Estimates, from a fitted model

For each compound: ML-estimated fundamental gap [electronvolts]; ML-estimated Debye temperature [K]; ML-estimated enthalpy of formation from the elements [eV atom⁻¹]; ML-estimated thermal conductivity [W/(m K)]
Mg₂TaAgMo₅O₁₅ 1.3, 473, -2.26, 3.23
Mg₀.₄Zn₀.₆O 4.2, 491, -2.32, 17.6
K₃LaV₂S₈ 1.9, 210, -1.39, 1.01
TeS₂N₂Cl₂ 2.3, 165, 0.10, 1.31
K₂TbIn₃Au₂Se₁₀ 1.6, 155, -0.83, 0.53
Sc₃Nb₂Tl₃O₁₄ 3.0, 391, -2.56, 1.33
Sr₀.₉₅Ba₀.₀₅MgSnSe₄ 2.0, 208, -1.25, 0.83
La₄Si₃Se₆O₆ 3.0, 270, -2.58, 1.85
TlP₂SbSe₆ 1.7, 157, -0.25, 0.67
NaSmSb₂Se₆ 1.1, 187, -0.87, 0.60
Eu₂.₉₉La₀.₀₁WO₆Cl₃ 2.7, 297, -2.94, 2.48
Zn0.6S0.7Ga0.4P0.3 2.7, 354, -0.87, 6.6
SnGa₂S₄ 2.5, 252, -0.77, 1.34
CdTe0.55Se0.45 1.4, 168, -0.59, 2.95
Li₀.₂Zn₀.₂₅Cd₀.₇₅P₂ 1.8, 312, -0.28, 2.14
Sm₃AgSnS₇ (space group P6₃) 2.3, 265, -1.64, 0.84